Output of a DFT surrogate for known or invented materials (not calculations):

According to ML-r²SCAN, MgHfPd4Ga2 (Amm2) has an imaginary dielectric function ε2 (interband only) at 1.25 eV of 20.